Estimates, from a fitted model

# ML-estimated shear modulus G [GPa]; ML-estimated polycrystalline Young's modulus [GPa]
Rb$_{1.95}$Cs$_{0.05}$O | 9, 24.4
Mo$_{0.07}$V$_{0.93}$ | 46, 118
Nb2Zr2Si3 | 110, 274
Li$_{0.25}$Tl$_{0.75}$SH | 6.3, 16.1
Co$_2$Zn$_2$SiC | 77, 203
AgZn$_2$Ce | 25, 69
Mo$_{4.95}$W$_{0.05}$Ge$_3$ | 110, 281
Ia$\bar{3}$d Zn$_3$Al$_2$Si$_3$O$_{12}$ | 90, 231